Crystal, Symmetry, System, Theory, Remark, Result
LiZnP(110) grown on hexagonal CdSe(10-10), -, -, ML-r2SCAN+rVV10, this method failed a lab check, work of separation 0.6 J/m²
a-Te14Se86, -, -, ML-r2SCAN with HSE06's shift, a learned potential made the glass; this method failed a lab check, estimated Tauc gap 1.2 eV
TaHg4PdSe8S, P3m1, -, ML-r2SCAN+rVV10, -, plasma frequency 1.8 eV
Al6Co3Pd8Au4, No. 151, -, ML-DFT-r2SCAN, -, plasma frequency 3.8 eV
interface of Cd0.5625Zn0.4375Se with InP (substrate: GaSb(001)), -, -, ML-HSE06 + spin-orbit coupling, this method failed a lab check, hole barrier from the first layer into the second -0.4 eV
Ru(0001) deposited on fluorite-structured CeO2(110), -, -, ML-r2SCAN+rVV10 with HSE06 band edges, -, electron barrier 0.8 eV
ScNi, Pm-3m, (221) surface, ML-r2SCAN+rVV10, -, surface energy 1.8 J/m2
Cs2La4O7, P21/c, (010) surface, ML-DFT-r2SCAN, -, ionization energy 3.2 eV
Mn2Nb2W2S3O23, No. 5, -, ML-r2SCAN+U, -, estimated band gap 1.8 eV
Hf2O3Se, Pcca, (010) surface, ML-DFT-r2SCAN, -, ionization energy 6.7 eV
a-Al19As7Ge70Te4, -, -, ML-r2SCAN+rVV10, a learned potential made the glass, formation energy 0.0 eV/atom
BPS4 (boron thiophosphate), No. 23, silicon substituting for boron (SiB), ML-DFT-HSE06, further charges may be stable, transition level above valence band (0/-1) 2.4 eV
GaSBr, No. 31, (120) facet, ML-r2SCAN+rVV10, -, ionization energy 6.9 eV
TbErAg2Se4, No. 35, vacancy on the silver sublattice (VAg), ML-r2SCAN with HSE06 band edges, further charges may be stable; 4f levels left out, transition level above valence band (0/-1) 0.0 eV
Sr2Mn2OSe2F2, No. 139, -, ML-DFT-r2SCAN, without LO-TO splitting, highest zone-center phonon frequency 408 cm-1
CdSc2O4, No. 63, zirconium substituting for scandium (ZrSc), ML-DD-RSH-CAM, further charges may be stable, transition level above valence band (+1/0) 5.2 eV
PtAlGa, No. 99, -, ML-DFT-r2SCAN, -, estimated band gap 0.0 eV
AgMo2(PO4)3, No. 5, -, ML-r2SCAN+U and HSE06, -, static dielectric constant 10
Zr3Ti8V2O23, No. 182, "Zr–Ti exchange defect, charge: 0", ML-DFT-r2SCAN, -, energy to exchange two nearby atoms -0.1 eV
La3Sc2, No. 58, (021) facet, ML-DFT-r2SCAN, -, work function 3.1 eV
BaSiTeSe2, Pnma, -, ML-DFT-r2SCAN, -, formation energy -1.2 eV/atom
Tc3V on amorphous ZrO2, -, -, ML-DFT-r2SCAN, a learned potential made the glass, unrelaxed work of separation 2.9 J/m²
largely disordered Ca3Mo on top of Al2O3, -, -, ML-DFT-r2SCAN, a learned potential made the glass, unrelaxed work of separation 3.5 J/m²
Ag2ZnPtO4, No. 82, -, ML-DFT-r2SCAN, -, static dielectric constant 14